Learned estimates of DFT results for materials that may not exist:

We ran ML-r2SCAN meta-GGA on rhombohedral Y3MnCo8 (#166) and found that its cohesive energy is 4.57 eV/atom.
When rhombohedral Ba14Ni3Au7Se11 (#166) is calculated with ML-r2SCAN meta-GGA, the cohesive energy is 4.23 eV/atom.